Estimates from a network trained on simulations for known or invented materials (not first-principles results):

ML-DFT-r2SCAN run on palladium in aluminum at 400 K finished: free energy of grain boundary segregation = -0.40 eV
ML-r²SCAN+U run on GdZn7Ni11GaO32 (Cm) finished: bulk modulus B = 167 GPa